Estimates for ideal, clean interfaces

Crystal & Functional & Remark & Ideal work of separation [J/m²] \\
\hline
Fm-3m VH2(111) on P6/mmm ThIr5(10-10) & surrogate r²SCAN+rVV10 & - & 3.13 \\
Li(110)/Ni3P(101) stack & surrogate r²SCAN+rVV10 & - & 2.47 \\
BeO(11-20)/RbSmSe2(10-14) stack & surrogate r²SCAN+rVV10 & - & 0.43 \\
Er(10-11)/Ac(111) stack & surrogate r²SCAN+rVV10 & - & 1.84 \\
HfTe3(001)/KSmS2(10-14) stack & surrogate r²SCAN+rVV10 & this method failed a lab check: work of separation & 0.37 \\
Fe(110)/CdSnAs2(110) stack & surrogate r²SCAN+rVV10 & this method failed a lab check: work of separation & 2.26 \\
MgB2(10-11)/Y5Ge3(10-10) stack & surrogate r²SCAN+rVV10 & - & 2.78 \\
Ni3S2(21-31)/NbPd3(112) stack & surrogate r²SCAN+rVV10 & - & 2.08 \\
Os(10-10)/NiGe(101) stack & surrogate r²SCAN+rVV10 & - & 4.15 \\
ZrTe(10-10)/Bi2In4S9(001) stack & surrogate r²SCAN+rVV10 & this method failed a lab check: work of separation & 0.5 \\
Er(0001)/Cs(110) stack & surrogate r²SCAN+rVV10 & - & 0.64 \\
Nb2C(011)/Ti3AlC(110) stack & surrogate r²SCAN+rVV10 & - & 3.71 \\